Surrogate-model predictions

| Crystal | Functional | Work of separation per unit area [J/m2] |
|---|---|---|
| Pm-3m ErMg(111)/I4/mmm Y2BiO2(001) interface | surrogate r²SCAN+rVV10 | 2.53 |